Mn4CSb2P [P-3m1] | ML-DFT (r2SCAN) | estimated band gap with spin-orbit coupling: 0.00 eV
RbC4O2I2H3S [C2/m] | ML-hybrid DFT (HSE06) | estimated band gap with spin-orbit coupling: 3.10 eV